Predictions of a model fitted to DFT (not simulated directly)

compound & theory & remark & formation energy per atom [eV/atom] \\
\hline
amorphous Mg46Si33La14Ta7 oxide & ML-DFT (r2SCAN) & a learned potential made the glass & -3.1 \\
La0.58Si0.32Ti0.1O1.374N0.224 glass & ML-DFT (r2SCAN) & a learned potential made the glass & -3.1 \\
54.3SrO–39.4SiO2–6.4Sc2O3 glass (mol%) & ML-DFT (r2SCAN) & a learned potential made the glass & -3.3 \\
As15Sb85 glass & ML-r2SCAN+D3 & a learned potential made the glass & 0.0 \\
42Ta2O5–36.6Al2O3–21.4SiO2 glass (mol%) & ML-DFT (r2SCAN) & a learned potential made the glass & -3.0 \\
amorphous Si91Al5Mg4 oxide & ML-DFT (r2SCAN) & a learned potential made the glass & -2.9 \\
Y0.58Ti0.42O1.06N0.433 glass & ML-DFT (r2SCAN) & a learned potential made the glass & -2.7 \\
Ge25Se59Te16 glass & ML-r2SCAN+D3 & a learned potential made the glass & -0.1 \\
amorphous Y54Si35Ti11 oxynitride with 9% N & ML-DFT (r2SCAN) & a learned potential made the glass & -3.2 \\
70.1SiO2–26.6La2O3–3.2Al2O3 glass (mol%) & ML-DFT (r2SCAN) & a learned potential made the glass & -3.3 \\
amorphous Y50Si38Al12 oxynitride with 31% N & ML-DFT (r2SCAN) & a learned potential made the glass & -2.8 \\
La0.51Si0.35Y0.14O1.02N0.437 glass & ML-DFT (r2SCAN) & a learned potential made the glass & -2.8 \\
Si4Ga5Te1Se90 glass & ML-r2SCAN+D3 & a learned potential made the glass & 0.0 \\
amorphous S85La15 oxide & ML-DFT (r2SCAN) & a learned potential made the glass & -2.3 \\
71Al2O3–29La2O3 glass (mol%) & ML-DFT (r2SCAN) & a learned potential made the glass & -3.3 \\
Si0.51Sr0.42Ti0.07O0.807N0.516 glass & ML-DFT (r2SCAN) & a learned potential made the glass & -2.4 \\